At the ML-r2SCAN with HSE06's shift level, amorphous Te-Sn-Si (20 at.% Sn and 14 at.% Si, balance Te) (remark: a learned potential made the glass; this method failed a lab check) shows an estimated optical band gap Eg from the Tauc plot of 0.6 eV. At the ML-r2SCAN+rVV10 level, Li(110) grown on Ru(10-10) (remark: this method failed a lab check) shows an ideal work of separation (W_sep) of 2.7 J/m2.